Surrogate-model predictions

Calculations on interstitial Pt diffusion in rocksalt magnesium oxide [Fm-3m, cubic] (neutral) with ML-estimated r2SCAN yield a migration barrier of 0.87 eV.

Calculations on diffusion of the P_{O}-Vac_{O} complex in polar orthorhombic hafnium oxide [Pca21, orthorhombic] (+1 charge state) with ML-predicted r2SCAN yield a migration barrier of 1.71 eV.

With ML-estimated HSE06, we obtain for interstitial Hf diffusion in rutile tin dioxide [P42/mnm, tetragonal] (+3 charge state) a migration barrier of 1.41 eV.

With estimated HSE06, we obtain for Ca migration by the interstitial mechanism in SiC [P63mc] (4H, charge +2) a migration barrier of 2.42 eV.